| crystal | symmetry | case | functional | remark | result |
|---|---|---|---|---|---|
| ZnMg3As2O9 | I4/m | - | ML-r²SCAN+U+rVV10 | - | energy of formation -2.17 eV/atom |
| alpha-dibismuth trimolybdenum dodecaoxide | - | boron-for-bismuth substitution, at the allowed chemical potentials that minimize its formation energy | ML-r²SCAN with HSE06 band edges | further charges may be stable | formation energy with Fermi level in mid gap 2.09 eV |
| Cu(111) contact to 1L ZrSe3 | - | - | ML-r²SCAN+rVV10 with HSE06 band edges | this method failed a lab check | electron barrier 0.25 eV |
| Ag0.34Mg0.06Te0.6 glass | - | - | ML-r²SCAN with HSE06's shift | a learned potential made the glass; this method failed a lab check | estimated Tauc gap 0.62 eV |
| TaPbNa6O8 | P2 | neutral oxygen vacancy, O-rich regime | ML-HSE06 | - | defect formation energy 0.20 eV |
| In4MgSc3 | P4/mmm | neutral scandium vacancy, Sc-rich regime | ML-r²SCAN | - | defect formation energy 1.31 eV |
| Ti4Au3Th2Ge2(130) slab | Cmmm | - | ML-r²SCAN | - | work function 3.77 eV |
| tetragonal MgF2(101) on orthorhombic Sb2Se3(100) | - | - | ML-r²SCAN+rVV10 with HSE06 band edges | - | valence offset (film less substrate) -4.88 eV |